## bilayer ZnI2O6
ML-r2SCAN+rVV10 results
remark: this method failed a lab check
work of separation: 0.779 J m-2